| Compound | Space group | Method | θ_D [K] |
|---|---|---|---|
| tetragonal Bi3AgCu4Ti6Tb10 | I4/mcm | ML-DFT (r2SCAN) | 244 |